A machine-learned model estimated all of the following values to approximate the stated functional; they are not calculations or measurements. Some random noise has been added.

Question: For the N_i defect immediately neighbouring a single Cu atom replacing Zn in ZnTe (F-43m), what is the binding energy (neutral pair relative to its separate neutral parts, positive if bound) in estimated HSE06? Answer: about 1.0 eV.
For Na at a site normally held by Ga in the first coordination shell of the Se-on-O substitution in Ga2O3 (C2/m) (remark: all defects neutral), we find the estimated HSE06 defect-defect binding energy to be 0.34 eV.
For reference, the estimated r2SCAN best-site segregation energy for a single W interstitial at the interface of Si(001) with an overlayer of PdGa5 (remark: an idealized interface) is -1.8 eV.
Estimated work of separation for the interface between Co(0001) and TaN-ended Ta2N(-12-11) (ε-Fe2N structure) containing Zr at 6.9 atoms per nm² (remark: this method has passed no lab check, and failed one on pairs that react) (estimated r2SCAN+rVV10): 3.23 J/m2.
For a single Na interstitial and Al substituting for C in adjacent positions in the diamond lattice (remark: all defects neutral), estimated HSE06 gives the defect-defect binding energy as about 5.1 eV.
What does estimated HSE06 give for the neutral-state binding energy of BeO (P63mc) containing the As_O substitutional defect and P on the O sublattice as nearest neighbours? 2.5 eV.
The estimated r2SCAN functional places the interface segregation energy (referenced to the dopant inside the semiconductor, negative if the best interface site attracts it) for LaRh2 on Ge(110) with an interstitial Ta atom at the interface (remark: an idealized interface) at -2.9 eV.
The estimated r2SCAN value of the segregation energy per dopant atom for the Tl/Si(001) heterointerface hosting a single S atom replacing Si (remark: an idealized interface) is -2.8 eV.
When a defect pair in monolayer WSe2 with a single B atom replacing W next to P at a site normally held by W (remark: all defects neutral) is treated with estimated HSE06, the defect-pair binding energy is 1.4 eV.
This section concerns an interstitial Zn atom trapped by the Sn2V complex in Ge, whose neutral-interstitial binding energy in estimated HSE06 is 3.6 eV.
Property: relaxed separation work; system: Ir(111) on rock salt-type TiN(110) with 0.65 ML of S trapped beneath the film (remark: not checked against measurements); estimated r2SCAN value: about 2.0 J/m2.
Our estimated HSE06 estimate of the capture energy (drop in energy on adding one neutral interstitial to the neutral cluster) for the Mo interstitial held at a vacant site bordered by one Be in substitutional positions in Si is 3.0 eV.
For a single Pt interstitial trapped by the dopant-decorated vacancy Ga3V in Ge (Fd-3m), the estimated HSE06 attachment energy (one extra neutral interstitial joining a neutral cluster, positive if bound) is about 4.2 eV.
In the estimated HSE06 description of an interstitial Cr atom in the first coordination shell of the Zr-on-Ti substitution in rutile TiO2 (remark: all defects neutral), the defect-defect binding energy is 0.67 eV.
Evaluating the segregation energy (negative when the best interface site is more stable than a site inside the semiconductor) for a single Pt interstitial at the interface that Si(111) forms with CaAl2 (relaxed from COD 1010450) (remark: an idealized interface) with estimated r2SCAN gives -2.7 eV.
The estimated HSE06 prediction for the complex binding energy (sum of the two neutral formation energies minus that of the neutral pair) of bulk 2H-MoS2 containing substitutional Sb on the Mo site and the Mg_Mo substitutional defect as nearest neighbours is 0.8 eV.
Our estimated HSE06 estimate of the binding energy (energy released when two neutral defects form a neutral pair) for Co at an interstitial site immediately neighbouring substitutional H on the Si site in silicon is 3.2 eV.
For the relaxed work of separation (cost per unit area of detaching the film, with the impurity on the more favourable face) for the Nb(110)/CuAl2-type Ta2B(101) junction incorporating 0.83 ML of S (remark: this method has passed no lab check, and failed one on pairs that react), the estimated r2SCAN+rVV10 value is about 3.00 J/m2.
